Estimated by a model fitted to DFT

When the complex formed by Ni in an interstitial position and substitutional Ca on the Ga site in β-Ga₂O₃ is calculated with ML-HSE06, the pair binding energy (neutral pair from neutral constituents, energy released on pairing) is 3.16 eV. We ran ML-predicted HSE06 on the complex formed by substitutional Nb on the C site and substitutional B on the C site in 4H-SiC (space group P6₃mc) and found that its pair binding energy (B_C⁰ + Nb_C⁺¹ -> (B_C–Nb_C)⁺¹, energy released on pairing) is 0.96 eV. We ran estimated HSE06 on the complex formed by Mn in an interstitial position and substitutional Al on the Hf site in HfO₂ (space group Pca2₁) and found that its pair binding energy (Al_Hf⁻¹ + Mnᵢ⁺³ -> (Al_Hf–Mnᵢ)⁺², energy released on pairing) is 1.78 eV. When the complex formed by substitutional Sn on the Ga site and substitutional Nb on the Ga site in wurtzite GaN (space group P6₃mc) is calculated with estimated HSE06, the pair binding energy (p-type limit, EF = Ev, energy released on pairing) is -0.86 eV. When the complex formed by substitutional P on the Zn site and substitutional La on the Ga site in InGaZnO₄ (space group P2/m) (chemically ordered alloy) is calculated with ML-predicted HSE06, the pair binding energy (p-type limit, EF = Ev, energy released on pairing) is -0.05 eV. We ran ML-HSE06 on the complex formed by H in an interstitial position and substitutional Ti on the Al site in w-AlN and found that its pair binding energy (Ti_Al⁻¹ + Hᵢ⁻¹ -> (Ti_Al–Hᵢ)⁻², energy released on pairing) is 0.02 eV. We ran ML-predicted HSE06 on La on In's site next to N on O's site in bixbyite In2O3 (space group Ia-3) and found that its pair binding energy (La_In⁰ + N_O⁰ -> (La_In–N_O)⁰, energy released on pairing) is -0.16 eV.